Machine-learning estimates, not calculations

{"compound": "monoclinic HfO2", "space_group": "P21/c", "system": "interstitial C next to interstitial Co", "method": "estimated HSE", "remark": "shallow levels aren't counted", "transition level above valence band (-2/-3) [eV]": 5.22}
{"compound": "ordered Hf0.5Zr0.5O2", "space_group": "Pc", "system": "complex formed by a Si atom occupying a Zr lattice site and a C interstitial, ordered alloy phase", "method": "ML-predicted HSE", "binding energy (positive if they attract) (Si_Zr(0) + C_i(+4) → Si_Zr–C_i(+4)) [eV]": 2.11}
{"compound": "2H-molybdenum disulfide", "system": "complex formed by an Al atom occupying a Mo lattice site and a Br atom occupying a S lattice site", "method": "ML-predicted HSE", "remark": "shallow levels aren't counted", "transition level below conduction band (-1/-2) [eV]": 0.81}
{"compound": "wurtzite AlN", "space_group": "P63mc", "system": "W on Al's site next to interstitial N", "method": "ML-predicted HSE", "binding energy (positive if they attract) (W_Al(-1) + N_i(-1) → W_Al–N_i(-2)) [eV]": 2.3}
{"compound": "GaN", "space_group": "P63mc", "system": "K migration by the vacancy mechanism, wurtzite, on Ga's site, paired with a vacancy of Ga, charge -5", "method": "estimated r²SCAN", "migration barrier [eV]": 2.39}
{"compound": "magnesium oxide", "system": "complex formed by a P atom occupying a Mg lattice site and a Sr atom occupying a Mg lattice site", "method": "ML-predicted HSE", "binding energy (positive if they attract) (P_Mg(-2) + Sr_Mg(0) → P_Mg–Sr_Mg(-2)) [eV]": 0.69}
{"compound": "β-gallium oxide", "space_group": "C2/m", "system": "complex formed by a Li atom occupying a Ga lattice site and a Be interstitial", "method": "ML-HSE", "binding energy (positive if they attract) (Li_Ga(-2) + Be_i(+2) → Li_Ga–Be_i(0)) [eV]": 2.89}
{"compound": "Ge", "space_group": "Fd-3m", "system": "Mo migration by the vacancy mechanism, diamond-cubic, on Ge's site, paired with a vacancy of Ge, charge -2", "method": "ML-estimated r²SCAN", "migration barrier [eV]": 1.52}
{"compound": "IGZO", "space_group": "P2/m", "system": "complex formed by a W atom occupying an In lattice site and a W atom occupying a Zn lattice site, ordered alloy phase", "method": "ML-predicted HSE", "remark": "shallow levels aren't counted", "transition level above valence band (+7/+6) [eV]": 1.14}
{"compound": "CuAu-I ordered In0.5Ga0.5As", "space_group": "P-4m2", "system": "complex formed by a Ca atom occupying a Ga lattice site and a Ta atom occupying an In lattice site, ordered alloy phase", "method": "ML-predicted HSE", "remark": "shallow levels aren't counted", "transition level above valence band (+1/0) [eV]": 0.62}
{"compound": "3C-silicon carbide", "space_group": "F-43m", "system": "complex formed by a Ga atom occupying a C lattice site and a S atom occupying a Si lattice site", "method": "ML-predicted HSE", "binding energy (positive if they attract) (between neutral defects) [eV]": 2.76}
{"compound": "gallium arsenide", "system": "complex formed by a Ge atom occupying a Ga lattice site and a Ga vacancy", "method": "ML-predicted HSE", "remark": "shallow levels aren't counted", "transition level above valence band (-1/-2) [eV]": 0.45}